Compound; Symmetry; Case; Functional; Remark; Result
C2/m SrBi2O4(100) on P21/c As2Se3(010); -; -; ML-r2SCAN+rVV10 with HSE06 band edges; -; VBO (SrBi2O4 − As2Se3) -0.19 eV
amorphous Si61Ta39 oxide; -; -; ML-r2SCAN with HSE06's shift; "a learned potential made the glass; this method failed a lab check"; estimated optical band gap (Tauc) 5.22 eV
amorphous Zn41Si30W29 oxynitride with 41% N; -; -; ML-DFT (r2SCAN); a learned potential made the glass; static relative permittivity 11.7
orthorhombic Sr9SiGe3Se14; Pmn21, no. 31; -; ML-DFT (r2SCAN); -; estimated E_gap 1.68 eV
orthorhombic BiCuZnTe2; Cmc21, no. 36; (130) facet; ML-DFT (r2SCAN); -; work function φ 4.60 eV
orthorhombic SrLaPd2; Amm2, no. 38; -; ML-DFT (r2SCAN); -; resistivity ρ at 300 K 22.6 μΩ-cm
cubic Ni6Ru3Rh17S27; Pm-3m, no. 221; -; ML-optB86b-vdW; -; formation enthalpy -0.57 eV atom⁻¹
interface between Pd2B and AlSb (110); -; -; ML-DFT (r2SCAN); -; interface energy -0.03 J/m²